Provenance: each value below was estimated by a machine-learned model emulating the named method, and none was calculated or measured. Some random noise has been added.

Property: relaxed work of separation; system: the interface between Cu(111) and rhombohedral MoB2-type MoB2(10-14) containing a sheet density of 2.9e14 C atoms per cm² (remark: this method has passed no lab check, and failed one on pairs that react); ML-predicted r2SCAN+rVV10 value: about 2.62 J/m².
In ML-predicted r2SCAN+rVV10, the work of adhesion (energy per area to part the interface into relaxed surfaces, leaving the impurity where the energy is lower) associated with Pt(111) in contact with rock salt-type VN(001) across an interface containing 7.6e14 H atoms per square centimetre (remark: this method has passed no lab check, and failed one on pairs that react) is 1.36 J/m2.
Evaluating the work of adhesion (energy per area to part the interface into relaxed surfaces, leaving the impurity where the energy is lower) for Nb(110) in contact with BaF2(110) (fluorite structure) across an interface containing 0.18 ML of F (remark: not checked against measurements) with ML-predicted r2SCAN gives about 0.3 J/m2.
The interfacial work of separation (both surfaces relaxed, impurity retained by the one that binds it more strongly) obtained with ML-predicted r2SCAN for Mo(110) bonded to Sr-ended SrZrO3(101) (orthorhombic perovskite structure) with S at a dose of 1.3e15 cm^-2 in between (remark: not checked against measurements) is 0.4 J/m2.
Within the ML-predicted r2SCAN+rVV10 approximation, the relaxed work of separation (cost per unit area of detaching the film, with the impurity on the more favourable face) for the TiAl(101)/LiCl(110) (rock salt structure) interface with C at 0.19 monolayer coverage (remark: this method failed a lab check: a work of adhesion's change between two substrates) takes the value 0.9 J/m².
Note that the ML-predicted r2SCAN+rVV10 relaxed interfacial work of separation for an interface holding 11.7 C atoms per square nanometre between Au(111) and Ga2O3(11-20) (corundum structure) (remark: this method failed a lab check: a work of adhesion's change between two substrates) is 0.7 J/m2.
Estimated relaxed work of separation (impurity left on the energetically preferred surface) for the Rh(111)/Si3N4(0001) (α-silicon nitride structure) boundary decorated with 5.8e14 atoms/cm² of F (remark: not checked against measurements) (ML-predicted r2SCAN): about 0.1 J/m2.
According to ML-predicted r2SCAN+rVV10, the relaxed work of separation (impurity left on the energetically preferred surface) for Al(111)/TiSi2(010) (C49 structure) with 1.4e15 B atoms per square centimetre between film and substrate (remark: this method has passed no lab check, and failed one on pairs that react) equals 2.3 J/m2.
Within the ML-predicted r2SCAN+rVV10 approximation, the work of adhesion (energy per area to part the interface into relaxed surfaces, leaving the impurity where the energy is lower) for the Au(001)/VC(001) (rock salt structure) interface after the addition of 7.4 Cl atoms per square nanometre (remark: this method has passed no lab check, and failed one on pairs that react) takes the value 1.1 J/m2.
Density functional theory with ML-predicted r2SCAN puts the relaxed interfacial work of separation for Pt(111) deposited over an amount of N equivalent to 1/2 ML on CeO2(111) (fluorite structure) (remark: not checked against measurements) at about 0.3 J/m2.
For the relaxed film-substrate work of separation for the interface between Mo(110) and NbC(001) (rock salt structure) containing C at 7.0 atoms per nm² (remark: not checked against measurements), the ML-predicted r2SCAN value is 2.6 J/m2.
Note that the ML-predicted r2SCAN impurity-modified work of separation for the CuZn(110)/Ni2Si(210) (Co2Si structure) junction incorporating an amount of C equivalent to 1/3 ML (remark: not checked against measurements) is 2.3 J/m2.
Next is Sr(001) on SnO(001) (litharge structure) with S at a dose of 2.6e14 cm^-2 trapped beneath the film (remark: this method failed a lab check: a work of adhesion's change between two substrates), where ML-predicted r2SCAN+rVV10 puts the impurity-modified work of separation at 0.43 J/m².
